Crystal & Space group & Case & Functional & Remark & Result \\
\hline
La2Au2Al & C2/m & (010) slab & ML-DFT-r2SCAN & - & E_ad of Cl using r²SCAN -2.90 eV \\
Zr3WS2O15 & I-4 & - & ML-DFT-r2SCAN & - & electronic dielectric permittivity ε_el (r2SCAN meta-GGA) 3.70 \\
Pnma PtGe(011) on Im-3 IrAs3(100) & - & - & ML-r2SCAN+rVV10 with HSE06 band edges & this method failed a lab check & barrier height Φ_Bn 1.05 eV \\
amorphous Sb18Si7Te60Se15 & - & - & ML-DFT-HSE06 & a learned potential made the glass & estimated E_g excluding tail states 1.35 eV \\
interface of Ga0.0625In0.9375As with In0.5Al0.5As0.75P0.25, pseudomorphic on GaAs0.6875Sb0.3125(001) & - & - & ML-HSE06 + SOC & this method failed a lab check & valence-band edge of In0.9375Ga0.0625As above that of In0.5Al0.5As0.75P0.25 0.54 eV \\
hexagonal Sr (0001) on antifluorite Li2O (111) & - & - & ML-r2SCAN+rVV10 with HSE06 band edges & this method failed a lab check & barrier height Φ_Bn 3.37 eV \\
Co2IrGe & Fm-3m & cobalt–iridium anti-site defect pair, charge: 0 & ML-DFT-r2SCAN & - & formation energy of a close antisite pair 0.08 eV \\
MnY2S4 & C2/m & manganese–yttrium anti-site defect pair, charge: 0 & ML-r2SCAN+rVV10 & - & formation energy of a close antisite pair 1.28 eV \\
Pt3SnO8 & P2/m & migration of the Pt vacancy, ion charge: 3, path: the easiest & ML-r2SCAN on a learned potential's paths & - & migration energy 2.72 eV \\
MgPd6Sb & Fm-3m & (100) surface & ML-DFT-r2SCAN & - & WF 4.53 eV \\
Ga4Si7P12Te4 & P-43n & temperature: 300 & ML-r2SCAN+rVV10 & - & Tr(κ_L)/3 of the isotopically pure material at 300 K (BTE, r2SCAN functional) 9.6 W/mK \\
ScBe2In5Ni3 & P-31m & (0001) surface & ML-DFT-PBEsol & - & WF 4.27 eV \\
SrEr2Se4 & Pnma & Se on Sr's site & ML-r2SCAN+rVV10 with HSE06 band edges & further charges may be stable; 4f levels left out & acceptor ionization energy (0/-) 1.17 eV \\
CoSnW2O8 & P-421m & - & ML-r2SCAN+U, with HSE06's ε∞ & - & static dielectric constant ε_0 25.6 \\
ZnSb14Te7S15 & R-3c & (21-31) slab & ML-r2SCAN+rVV10 & - & surface formation energy 0.33 J/m2 \\
amorphous Zn75Se15Ni10 oxide & - & - & ML-r2SCAN+rVV10 & a learned potential made the glass & mass density 5.36 g cm⁻³ \\
β-Ga2O3/β-In0.5Ga1.5O3 on β-Sc2O3(001) & - & - & an ML model of a dielectric-dependent hybrid + SOC & this method failed a lab check & valence-band edge of β-Ga2O3 above that of β-In0.5Ga1.5O3 -0.08 eV \\
amorphous 50.3TiO2-19.8B2O3-18HfO2-12ZrO2 (mol%) & - & - & ML-DFT-r2SCAN & a learned potential made the glass & ε_s 16.5 \\
Hf2PS2 & R-3m & sulfur–hafnium anti-site defect pair, charge: 0 & ML-DFT-r2SCAN & - & formation energy of a close antisite pair 6.90 eV \\
amorphous Ti61Si27Ta12 oxide & - & - & ML-DFT-r2SCAN & a learned potential made the glass & ε_s 15.8 \\
L10 NbIr (110) on orthorhombic SrZrO3 (010) & - & - & ML-r2SCAN+rVV10 with HSE06 band edges & this method failed a lab check & barrier height Φ_Bn 1.42 eV \\
Si covered by a-Lu2Hf2O5 & - & - & ML-r2SCAN with hybrid band edges & a learned potential made the glass; this method failed a lab check & conduction-band offset ΔE_c (Lu2Hf2O5 minus Si) 1.63 eV \\
ZnCo2Ni4 & I4/mmm & - & ML-DFT-r2SCAN & - & formation enthalpy -0.01 eV/atom \\
V3Si on BAs(110) & - & - & ML-DFT-r2SCAN & - & interfacial energy per unit area (γ_int) 1.13 J/m2 \\